Estimates for ideal, clean interfaces

crystal; theory; remark; work of separation [J/m2]
I41/amd Sn(110) on Pnma NiGe(101); ML-estimated r²SCAN+rVV10; -; 2.02
TaNi₂(001) (I4/mmm) on an Al(110) (Fm3̄m) substrate; ML-estimated r²SCAN+rVV10; -; 3.93
Ba₃SnO(100) (Pm3̄m) on a Ta₅N₆(101̄0) (P6₃/mcm) substrate; ML-estimated r²SCAN+rVV10; -; 2.81
Ce(001) deposited on VN(001); ML-estimated r²SCAN+rVV10; this method has passed no lab check, and failed one on pairs that react; 2.51
Pnnm PtGe2(010) on P63mc MoN(10-10); ML-estimated r²SCAN+rVV10; -; 2.64
CaCd₂As₂(0001) (P3̄m1) on a PbSe(111) (Fm3̄m) substrate; ML-estimated r²SCAN+rVV10; -; 0.63
ScAl₃(110) (Pm3̄m) on an AgAlSe₂(101) (I4̄2d) substrate; ML-estimated r²SCAN+rVV10; this method failed a lab check: work of separation; 1.65
PdHg(110) (P4/mmm) on a TiTc(100) (Pm3̄m) substrate; ML-estimated r²SCAN+rVV10; -; 2.8
Ni₅Ge₃(100) (C2) on an Al₄C₃(0001) (R3̄m) substrate; ML-estimated r²SCAN+rVV10; this method failed a lab check: work of separation; 2.03
La(001) deposited on WSi₂(001); ML-estimated r²SCAN+rVV10; this method has passed no lab check, and failed one on pairs that react; 3.28
Sc₃InN(110) (Pm3̄m) on a TiGa₃(101) (I4/mmm) substrate; ML-estimated r²SCAN+rVV10; -; 2.44
Y₄C₅(010) (Pbam) on a CaZnF₄(112) (I4₁/a) substrate; ML-estimated r²SCAN+rVV10; this method failed a lab check: work of separation; 1.72